* single-layer BiOCl on a Hf(0001) electrode: ML-r2SCAN+rVV10 unrelaxed work of separation 3.92 J/m²
* Cr7ReO11F8 in P1: ML-r2SCAN+U shear modulus 73 GPa
* Pb2TiO6 in Pbcn: ML-r2SCAN meta-GGA bulk modulus 152 GPa
* ordered Ni3Ge0.5Si0.5 in P4/mmm: ML-r2SCAN meta-GGA shear modulus 106 GPa
* La3RhGa3Sn2 in P-62m: ML-r2SCAN meta-GGA plasma frequency 2.71 eV
* Rb7Zr7Ag5S42Cl7 in R-3m: ML-r2SCAN+rVV10 predicted band gap 0.00 eV
* Na(110) on α-MoB-structured WB(112): ML-r2SCAN+rVV10 (remark: this method failed a lab check) work of separation 1.43 J/m²
* LiF(100) with a Na(110) overlayer: ML-r2SCAN+rVV10 (remark: this method failed a lab check) work of separation 0.14 J/m²
* In4Sb3Te in P3m1: ML-r2SCAN+rVV10 shear modulus 16.1 GPa
* S19Ge4 in I-43m: ML-r2SCAN meta-GGA predicted band gap 2.52 eV
* β-In0.25Al0.75GaO3/β-In0.5Al1.5O3 (substrate: β-Ga2O3(−201)): an ML model of a dielectric-dependent hybrid+SOC (remark: this method failed a lab check) hole barrier from the first layer into the second 0.09 eV
* Ir3Bi2SeS in R3m: ML-HSE06 hybrid DFT predicted band gap 0.00 eV
* Rb3Bi3NpS8 in R-3m: ML-r2SCAN+rVV10 bulk modulus 36.9 GPa
* NaSrLi3Cl6 in P21/c: ML-r2SCAN+rVV10 predicted band gap 6.34 eV
* Cu on AlGaSb2(001): ML-r2SCAN meta-GGA interface energy 0.88 J/m²
* monoclinic BiVO4(110) with a LaScO3(100) overlayer: ML-r2SCAN+rVV10 (remark: this method failed a lab check) work of separation 1.10 J/m²
* a-Al0.78Ta0.22O0.896N0.549: ML-r2SCAN with HSE06's shift (remark: a learned potential made the glass; this method failed a lab check) predicted Tauc gap 3.90 eV
* glassy Ti–Nb–Ge–Si–O (11.3 at.% Ti, 11 at.% Nb, 4.7 at.% Ge, 4.4 at.% Si and 68.5 at.% O): ML-r2SCAN with HSE06's shift (remark: a learned potential made the glass; this method failed a lab check) predicted Tauc gap 4.26 eV
* MgCdS2 in Pmn21, (110) surface: ML-r2SCAN+rVV10 ionization potential 6.61 eV
* ZnGa2Se4 in Cm, Se on Ga's site: ML-r2SCAN+rVV10 with HSE06 band edges (remark: further charges may be stable) transition level above valence band (0/-1) 0.65 eV
* Sc6Sn2CO in Fm-3m: ML-r2SCANh predicted band gap 0.00 eV
* Zn3MgSnO5 in P3m1: ML-r2SCAN+rVV10 shear modulus 34.3 GPa
* MgSe in P63mc, substitutional Mn on the Mg site: ML-r2SCAN+rVV10 with HSE06 band edges (remark: further charges may be stable) transition level above valence band (+1/0) 0.35 eV
* HfGe/AlAs(001) contact: ML-r2SCAN with HSE06 band edges (remark: this method failed a lab check) electron barrier 0.75 eV